Surrogate-model predictions

ML-predicted HSE06 run on fluorite CaF2, extra Cl atom between lattice sites immediately neighbouring the Si-on-Ca substitution finished: binding energy (positive if they attract) (Si_Ca(+2) + Cl_i(-1) → Si_Ca–Cl_i(+1)) = 2.47 eV